Machine-learning estimates for possibly hypothetical materials (not first-principles results):

When Ir3AgSnS7 (space group P63) is calculated with ML-DFT-r2SCAN, the static k value is 14.9.
When SrHoTaNb2O10 (space group P-1) is calculated with ML-r2SCANh (remark: 4f levels left out), the estimated bandgap energy is 4.80 eV.
We ran ML-r2SCAN+rVV10 with HSE06 band edges on an InGaP2(100) [P-4m2] [zincblende (110)]/Ga2Te5(100) [I4/m] junction and found that its valence band offset ΔEv (positive if lower in the substrate) is 0.34 eV.
When ordered Rb0.375K0.625Br (space group Amm2) is calculated with ML-r2SCAN+rVV10, the estimated bandgap energy is 4.89 eV.
When a single platinum impurity atom in chromium (space group Fm-3m) is calculated with ML-DFT-r2SCAN, the solution enthalpy referenced to the pure solute element is -0.36 eV.
We ran ML-DFT-r2SCAN on the ErSi/InAlAs2(001) interface and found that its interfacial energy σ is -0.24 J/m².
We ran ML-DFT-r2SCAN on RbLiLu4Cu2Se8 (space group P21/c) and found that its E_f is -1.67 eV per atom.
When the (1 1 1) face of Mn4Ni3Ge16Pt (space group P4mm) is calculated with ML-DFT-r2SCAN, the electron work function is 4.47 eV.